CuAu(101) on TiSi(001) (FeB structure) by ML-r2SCAN+rVV10 (remark: this method failed a lab check) -> work of adhesion (capped at twice the metal surface energy) 2.7 J/m^2
Pd(001) on MgWO4(−111) (wolframite structure) by ML-r2SCAN+rVV10 (remark: this method failed a lab check) -> work of adhesion (capped at twice the metal surface energy) 1.0 J/m^2
Ni(001) on WO3(−101) (monoclinic tungsten trioxide structure) by ML-r2SCAN+rVV10 (remark: this method failed a lab check) -> work of adhesion (capped at twice the metal surface energy) 1.1 J/m^2
Mo(110)/TaN-terminated TaN(11−21) (ε-TaN structure) interface by ML-r2SCAN+rVV10 (remark: this method failed a lab check) -> work of adhesion (capped at twice the metal surface energy) 3.8 J/m^2
Pb(111) on Si2N2O(110) (sinoite structure) by ML-r2SCAN+rVV10 (remark: this method failed a lab check) -> work of adhesion (capped at twice the metal surface energy) 0.9 J/m^2
CoAl(110)/B-terminated VB2(0001) (aluminium diboride structure) interface by ML-r2SCAN+rVV10 (remark: this method failed a lab check) -> work of adhesion (capped at twice the metal surface energy) 4.1 J/m^2
Ru(0001)/LiYF4(101) (scheelite structure) interface by ML-r2SCAN+rVV10 (remark: this method failed a lab check) -> work of adhesion (capped at twice the metal surface energy) 0.6 J/m^2
CuZn(110)/KCl(001) (rock salt structure) interface by ML-r2SCAN+rVV10 (remark: this method failed a lab check) -> work of adhesion (capped at twice the metal surface energy) 0.30 J/m^2
Ta(110)/HfN(110) (rock salt structure) interface by ML-r2SCAN+rVV10 (remark: this method failed a lab check) -> work of adhesion (capped at twice the metal surface energy) 4.2 J/m^2
Re(0001) on LaAlO3(10−14) (rhombohedral perovskite structure) by ML-r2SCAN+rVV10 (remark: this method failed a lab check) -> work of adhesion (capped at twice the metal surface energy) 1.5 J/m^2
Ni(001)/CaMoO4(112) (scheelite structure) interface by ML-r2SCAN+rVV10 (remark: this method failed a lab check) -> work of adhesion (capped at twice the metal surface energy) 1.2 J/m^2
Ta(110)/W-terminated WC(0001) (tungsten carbide structure) interface by ML-r2SCAN+rVV10 (remark: this method failed a lab check) -> work of adhesion (capped at twice the metal surface energy) 6 J/m^2
Ta(110)/BaWO4(001) (scheelite structure) interface by ML-r2SCAN+rVV10 (remark: this method failed a lab check) -> work of adhesion (capped at twice the metal surface energy) 1.5 J/m^2
Al3Sc(111) on MgF2(100) (rutile structure) by ML-r2SCAN+rVV10 (remark: this method failed a lab check) -> work of adhesion (capped at twice the metal surface energy) 0.37 J/m^2
CuAu(101)/Al-terminated Ti2AlC(0001) (211 MAX structure) interface by ML-r2SCAN+rVV10 (remark: this method failed a lab check) -> work of adhesion (capped at twice the metal surface energy) 2.9 J/m^2
Cu(111) on HfSiO4(101) (zircon structure) by ML-r2SCAN+rVV10 (remark: this method failed a lab check) -> work of adhesion (capped at twice the metal surface energy) 1.1 J/m^2
Pb(111)/Ti-terminated Ti2GaC(0001) (211 MAX structure) interface by ML-r2SCAN+rVV10 (remark: this method failed a lab check) -> work of adhesion (capped at twice the metal surface energy) 0.9 J/m^2
Sr(111)/YF3(010) (β-YF3 structure) interface by ML-r2SCAN+rVV10 (remark: this method failed a lab check) -> work of adhesion (capped at twice the metal surface energy) 0.48 J/m^2
Tl(0001)/B-terminated Mo2B(001) (CuAl2 structure) interface by ML-r2SCAN+rVV10 (remark: this method failed a lab check) -> work of adhesion (capped at twice the metal surface energy) 0.9 J/m^2
Cu(001)/SrF2(110) (fluorite structure) interface by ML-r2SCAN+rVV10 (remark: this method failed a lab check) -> work of adhesion (capped at twice the metal surface energy) 0.49 J/m^2
Pb(001) on SnO2(110) (rutile structure) by ML-r2SCAN+rVV10 (remark: this method failed a lab check) -> work of adhesion (capped at twice the metal surface energy) 1.0 J/m^2
Tl(0001) on HfO2(001) (tetragonal zirconia structure) by ML-r2SCAN+rVV10 (remark: this method failed a lab check) -> work of adhesion (capped at twice the metal surface energy) 0.45 J/m^2
Tl(0001) on TiC(110) (rock salt structure) by ML-r2SCAN+rVV10 (remark: this method failed a lab check) -> work of adhesion (capped at twice the metal surface energy) 0.9 J/m^2
Mo(110)/C(110) (diamond structure) interface by ML-r2SCAN+rVV10 (remark: this method failed a lab check) -> work of adhesion (capped at twice the metal surface energy) 6 J/m^2
V(110) on W-ended W2B(001) (CuAl2 structure) by ML-r2SCAN+rVV10 (remark: this method failed a lab check) -> work of adhesion (capped at twice the metal surface energy) 6 J/m^2
Ir(001)/Si3N4(10−10) (β-silicon nitride structure) interface by ML-r2SCAN+rVV10 (remark: this method failed a lab check) -> work of adhesion (capped at twice the metal surface energy) 3.2 J/m^2
TiN(001)/YB6(111) (calcium hexaboride structure) interface by ML-r2SCAN+rVV10 (remark: this method failed a lab check) -> work of adhesion (capped at twice the metal surface energy) 1.4 J/m^2
Sn(100)/AlF3(11−20) (rhombohedral trifluoride structure) interface by ML-r2SCAN+rVV10 (remark: this method failed a lab check) -> work of adhesion (capped at twice the metal surface energy) 0.21 J/m^2
Ru(0001)/Ta2C(0001) (anti-CdI2 structure) interface by ML-r2SCAN+rVV10 (remark: this method failed a lab check) -> work of adhesion (capped at twice the metal surface energy) 6 J/m^2
Ga(010) on HfO2(210) (polar orthorhombic hafnia structure) by ML-r2SCAN+rVV10 (remark: this method failed a lab check) -> work of adhesion (capped at twice the metal surface energy) 1.0 J/m^2
Rh(111)/YTaO4(010) (M′-fergusonite structure) interface by ML-r2SCAN+rVV10 (remark: this method failed a lab check) -> work of adhesion (capped at twice the metal surface energy) 0.9 J/m^2
Ir(001)/LaGaO3(120) (orthorhombic perovskite structure) interface by ML-r2SCAN+rVV10 (remark: this method failed a lab check) -> work of adhesion (capped at twice the metal surface energy) 1.9 J/m^2